Estimates from a network trained on simulations for real and hypothetical materials (not simulated directly):

We ran ML-r²SCAN+rVV10 on CdHgSeS (R3m, rhombohedral) and found that its hole mass is 0.60 mₑ. We ran ML-r²SCAN+rVV10 on P18H24Nb2O4 (P-1, triclinic) and found that its hole mass is 5.2 mₑ.